{"formula": "Ba2Si2Hg2Te4O3", "sg": "#4", "xc": "ML-r2SCAN+rVV10", "estimated energy gap [eV]": 1.52}
{"formula": "La4Ir2Au", "sg": "#166", "xc": "ML-DFT-r2SCAN", "rigidity modulus [GPa]": 18.6}
{"formula": "GaP/GaP interface, strained to InAs (001)", "xc": "ML-HSE06 with spin–orbit coupling", "remark": "this method failed a lab check", "VBM of the first layer relative to the second layer [eV]": 0.01}
{"formula": "Zn2CrTaO6", "sg": "P63/mmc", "xc": "ML-DFT-r2SCAN", "incompressibility [GPa]": 196}
{"formula": "Ca5HfTi4O15", "sg": "#166", "case": "(01-18)-oriented surface", "xc": "ML-r2SCAN+rVV10", "surface energy [J/m^2]": 1.42}
{"formula": "Al8SbAs7", "sg": "#216", "case": "As–Sb exchange defect, charge: 0", "xc": "ML-DFT-r2SCAN", "swap energy ΔE_swap for two nearby atoms [eV]": -0.33}
{"formula": "K2TiO3 (potassium metatitanate)", "sg": "#63", "case": "barium dopant on a potassium site (Ba_K)", "xc": "ML-r2SCAN with HSE06 band edges", "remark": "further charges may be stable", "charge-state transition level (1+/0) referenced to the VBM [eV]": 4.43}
{"formula": "InAs/GaAs0.375P0.625 on GaAs(001)", "xc": "ML-HSE06 with spin–orbit coupling", "remark": "this method failed a lab check", "VBM of InAs relative to GaAs0.375P0.625 [eV]": 0.51}
{"formula": "amorphous La72Ti18Nb10 oxide", "xc": "ML-DFT-r2SCAN", "remark": "a learned potential made the glass", "static dielectric constant": 25.0}
{"formula": "SrInO3", "sg": "C2221", "xc": "ML-r2SCAN+U", "effective mass of a hole (m*h) [mₑ]": 4.9}
{"formula": "Rh8Al5B4", "sg": "Cmmm", "case": "(010) surface", "xc": "ML-RPBE", "H adsorption energy (RPBE) [eV]": -0.19}
{"formula": "Mo3Be on amorphous Al2O3", "xc": "ML-DFT-r2SCAN", "remark": "a learned potential made the glass; this method failed a lab check", "WF_eff [eV]": 3.99}
{"formula": "Si3Sn2Se2", "sg": "#166", "xc": "ML-DFT-r2SCAN", "estimated energy gap [eV]": 0.00}
{"formula": "PrCuSb2", "sg": "#129", "case": "(101)-oriented surface", "xc": "ML-RPBE", "RPBE Ead(CO) [eV]": -0.58}
{"formula": "Tc3P", "sg": "R-3c", "case": "(11-20) surface", "xc": "ML-DFT-r2SCAN", "vacuum work function [eV]": 4.39}
{"formula": "RbBeSb", "sg": "P63/mmc", "case": "at 300 K", "xc": "ML-DFT-r2SCAN", "isotopically pure lattice thermal conductivity [W/m-K]": 7.5}